{"compound": "TlAl11O17", "space_group": "#194", "method": "ML-r²SCAN, quasi-harmonic to first order", "αV/3 at 300 K (r2SCAN) [ppm/K]": 5}
{"compound": "I4/mcm CoSn2(101) on Pm-3m ScPt(110)", "method": "ML-r²SCAN+rVV10", "remark": "this method failed a lab check", "ideal work of separation (W_sep) [J m⁻²]": 2.0}